The numbers that follow are not calculations or measurements: all are machine-learned estimates of what the specified method would give. Some random noise has been added.

Checked the surrogate HSE06 pair binding energy (energy of the isolated neutral defects minus that of the neutral pair) for the first-neighbour pair formed by the Se-on-O substitution and a vacancy left by a missing O atom in zircon, ZrSiO4 and got 0.7 eV.
In this work, the segregation energy (best interface site versus semiconductor bulk, negative values favour pile-up) for the WGe2 (MoSi2 type)/Si(111) interface with Bi on a host lattice site (remark: an idealized interface) at the surrogate r2SCAN level is -1.52 eV.
Note on substitutional C on the Si site at an interface site in the TiPt3/Si(111) stack (remark: an idealized interface): interfacial dopant segregation energy with surrogate r2SCAN is about 0.1 eV.
Property: relaxed adhesion energy (work per area to split the interface, minimized over which surface keeps the impurity); system: Ir(111) on baddeleyite-type ZrO2(-111) with 4.5 atoms of Mg per square nanometre where the two meet (remark: not checked against measurements); surrogate r2SCAN value: 1.1 J/m2.
For the defect-pair binding energy (all species neutral, positive for attraction) for a single H interstitial and the Cu_i defect on neighbouring sites in zircon, ZrSiO4, the surrogate HSE06 value is 0.5 eV.
When a complex of Si on a host lattice site and an interstitial Ni atom at nearest-neighbour separation in Ge is treated with surrogate HSE06, the neutral complex binding energy is 0.47 eV.
Surrogate r2SCAN puts the segregation energy per dopant atom for an interstitial Zn atom at the junction of CoSi2 (fluorite type) and Si(111) (remark: an idealized interface) at about -0.3 eV.
Surrogate r2SCAN puts the relaxed separation work (lower of the values for leaving the impurity on the film or on the substrate) for Cu(111) deposited over a sheet density of 7.0e14 Al atoms per cm² on orthorhombic perovskite-type LaGaO3(100) (remark: not checked against measurements) at 1.8 J/m2.
In the surrogate r2SCAN description of TiN(001) deposited over Al at an areal density of 7.3 nm^-2 on MoSi2(001) (molybdenum disilicide structure) (remark: not checked against measurements), the relaxed work of separation (impurity left on the energetically preferred surface) is 1.0 J/m².
At the surrogate HSE06 level, the binding energy of the added interstitial for an extra Zr atom between lattice sites held at a vacancy decorated with four Al on adjacent substitutional sites in Si (remark: all defects neutral) is 1.5 eV.
